Estimates for ideal, clean interfaces

Crystal; Theory; Remark; Work of separation [J m-2]
Ba3P2O8(0001) (R-3m)/BeSiN2(100) (Pna21) junction; ML-estimated r2SCAN+rVV10; -; 1.46
NbIr3(111) (Pm-3m)/Nb3Si2(110) (P4/mbm) junction; ML-estimated r2SCAN+rVV10; -; 5.11
MgGeP2(001) (I-42d)/PbS(100) (Fm-3m) junction; ML-estimated r2SCAN+rVV10; -; 0.79
YSi2(10-10) (P6/mmm)/IrO2(110) (P42/mnm) junction; ML-estimated r2SCAN+rVV10; -; 3.34
F-43m BAs(110) on Fm-3m NaBr(110); ML-estimated r2SCAN+rVV10; -; 0.27
film of Al(001) on TiAl-terminated Ti3AlC(001); ML-estimated r2SCAN+rVV10; this method has passed no lab check, and failed one on pairs that react; 2.49
Cu3Sn(021) (Pmmn)/IrO2(101) (P42/mnm) junction; ML-estimated r2SCAN+rVV10; -; 1.99
film of Nb(110) on AlN(11−20); ML-estimated r2SCAN+rVV10; this method failed its lab check; 2.56
KZnF3(110) (Pm-3m)/Al2O3(100) (C2/m) junction; ML-estimated r2SCAN+rVV10; -; 0.76
HfSi2(010) (Cmcm)/Ni2Si(001) (Pnma) junction; ML-estimated r2SCAN+rVV10; -; 4.32
P63/mmc Nb2AlC(0001) on P6/mmm ZrB2(10-11); ML-estimated r2SCAN+rVV10; -; 4.43
Fd-3m LaMg2(100) on I4/mmm Ba2ZrO4(001); ML-estimated r2SCAN+rVV10; this method failed a lab check: work of separation; 1.31
PdCu3(110) (Pm-3m)/SnF3(110) (Fm-3m) junction; ML-estimated r2SCAN+rVV10; this method failed a lab check: work of separation; 1.3
Cu(111) (Fm-3m)/Be(10-11) (P63/mmc) junction; ML-estimated r2SCAN+rVV10; -; 3.8
P-62m TaN(10-10) on P6/mmm TiB2(0001); ML-estimated r2SCAN+rVV10; -; 6.14
TiRu(111) (Pm-3m)/CuS(0001) (P63/mmc) junction; ML-estimated r2SCAN+rVV10; -; 3.97
Mo5Si3(110) (I4/mcm)/KI(100) (Fm-3m) junction; ML-estimated r2SCAN+rVV10; this method failed a lab check: work of separation; 0.51
P6/mmm TaB2(0001) on P42/mnm Ti2N(110); ML-estimated r2SCAN+rVV10; -; 5.38
Fd-3m TiW(111) [bcc (111)] on Cmcm YSi(010); ML-estimated r2SCAN+rVV10; -; 3.26
Al(111) (Fm-3m)/CuSe2(010) (Pnnm) junction; ML-estimated r2SCAN+rVV10; -; 1.37
TaIrTe4(001) (Pmn21)/YOF(0001) (R-3m) junction; ML-estimated r2SCAN+rVV10; this method failed a lab check: work of separation; 0.32
CoGa3(100) (P42/mnm)/TiRu(100) (Pm-3m) junction; ML-estimated r2SCAN+rVV10; -; 4.38
Ti3Ge(110) (I-4)/Na2Te(111) (Fm-3m) junction; ML-estimated r2SCAN+rVV10; this method failed a lab check: work of separation; 0.72
NbAu2(10-10) (P6/mmm)/Cs2PtCl6(111) (Fm-3m) junction; ML-estimated r2SCAN+rVV10; this method failed a lab check: work of separation; 1.61
NaLuS2(0001) (R-3m)/La2O3(01-11) (P-3m1) junction; ML-estimated r2SCAN+rVV10; -; 0.58
P-3m1 Ba5Nb4O15(0001) on P63/mmc ScAl3C3(0001); ML-estimated r2SCAN+rVV10; -; 1.82
PtS(100) (P42/mmc)/YSF(0001) (P63/mmc) junction; ML-estimated r2SCAN+rVV10; -; 0.77
Pt2Si(101) (I4/mmm)/Ac(111) (Fm-3m) junction; ML-estimated r2SCAN+rVV10; -; 3.44
Pd4S(100) (P-421c)/Sb(0001) (R-3m) junction; ML-estimated r2SCAN+rVV10; -; 2
Pnma SrNbO3(010) on Fm-3m NdSe(100); ML-estimated r2SCAN+rVV10; -; 2.43
TaC(100) (Fm-3m)/ZrGe2(021) (Cmcm) junction; ML-estimated r2SCAN+rVV10; -; 1.47
Co3O4(110) (Fd-3m)/SrHfO3(001) (Pnma) junction; ML-estimated r2SCAN+rVV10; -; 2.69